Approximate values from a learned model for materials that may not exist (not calculations)

ML-DFT (r2SCAN) run on ordered Sn0.25Ge0.25Si0.5 [Pna21] finished: volume per atom = 24.2 Å3/atom
ML-DFT (r2SCAN) run on InPt6Ac2As [P4/nmm] finished: volume per atom = 20.8 Å3/atom
ML-DFT (r2SCAN) run on Zn2CuTa [P4/mmm] finished: volume per atom = 14.1 Å3/atom
ML-DFT (r2SCAN) run on Sr2O2Li2IBr [P21] finished: volume per atom = 21.4 Å3/atom